# Machine-learning estimates for materials that may not exist (not calculations)

Compound & Symmetry & Method & Remark & Result \\
\hline
Zr$_{3}$Sb$_{2}$Ga$_{3}$(0001) surface & P6$_{3}$/mcm & an ML model of the study of adsorption in HSE06+D4 (starting from r2SCAN's structures) & - & H adsorption energy (HSE06+D4) -0.61 eV \\
BeMn on amorphous HfO2 & - & ML-r2SCAN & a learned potential made the glass; this method failed a lab check & WF_eff 3.69 eV \\
tetragonal TlInSe$_{2}$(110) contacted by cubic Au(110) & - & ML-r2SCAN+rVV10 with HSE06 band edges & this method failed a lab check & n-type SBH 0.27 eV \\
junction between In$_{0.375}$Al$_{0.625}$As$_{0.75}$P$_{0.25}$ and In$_{0.6875}$Al$_{0.125}$Ga$_{0.1875}$As on a (001) InAs substrate & - & ML-HSE06 with spin–orbit coupling & this method failed a lab check & conduction band lineup (second layer measured from the first layer) -0.70 eV \\
largely disordered Tl3Ni on amorphous Al2O3 & - & ML-r2SCAN & a learned potential made the glass & unrelaxed work of adhesion 0.38 J/m² \\
Pb$_{15}$MgPt$_{16}$ & Im-3m & ML-HSEsol & - & formation energy -0.23 eV atom⁻¹ \\
amorphous NbAlO$_{4}$ on top of GaN & - & ML-r2SCAN with hybrid band edges & a learned potential made the glass; this method failed a lab check & conduction band offset (barrier for electrons) 1.35 eV \\
Fe$_{2}$NiGe$_{4}$Pt(103) surface & P4mm & ML-r2SCAN & - & electron work function 4.62 eV \\
V3GeRe & I4mm & ML-r2SCAN & - & bulk modulus 225 GPa \\
C$_{16}$H$_{16}$HgN$_{2}$O$_{8}$S$_{2}$ & P-1 & ML-r2SCAN+rVV10 & - & predicted E$_{g}$ 2.75 eV \\
Hf$_{3}$Hg$_{2}$C$_{2}$(0001) surface & R-3m & an ML model of the study of adsorption in HSE06 (starting from r2SCAN's structures) & - & HSE06 ΔE$_{ads}$(O) 1.95 eV \\
junction between Al$_{0.0625}$Ga$_{0.9375}$As$_{0.1875}$Sb$_{0.8125}$ and InP on a (001) Si$_{0.1875}$Ge$_{0.8125}$ substrate & - & ML-HSE06 with spin–orbit coupling & this method failed a lab check & valence band lineup (first layer measured from the second layer) 1.22 eV \\